## Sr2ScPO6 in P2_1/c, T/K = 300
ML-DFT (r2SCAN) results
lattice thermal conductivity: 4 W/(m K)

## langasite-type BTGS, T/K = 300
ML-r²SCAN+U results
lattice thermal conductivity: 2.9 W/(m K)

## Cs4SrCa3Cl12 in Pnma, at 300 K
ML-r²SCAN+rVV10 results
lattice thermal conductivity: 0.5 W/(m K)

## Li4Ga3Bi6Sb2S8Br9 in P-1, T/K = 300
ML-DFT (r2SCAN) results
lattice thermal conductivity: 0.7 W/(m K)

## Cs2Hg6Ge2S8O3 in P-1, T/K = 300
ML-r²SCAN+rVV10 results
lattice thermal conductivity: 0.4 W/(m K)

## HgMn6O13 in P-1, T/K = 300
ML-r²SCAN+U results
lattice thermal conductivity: 15 W/(m K)

## Zn3NiS4 in R3m, T/K = 300
ML-DFT (r2SCAN) results
lattice thermal conductivity: 17 W/(m K)

## basic lead chromate in C2/c, T/K = 300
ML-DFT (r2SCAN) results
lattice thermal conductivity: 0.8 W/(m K)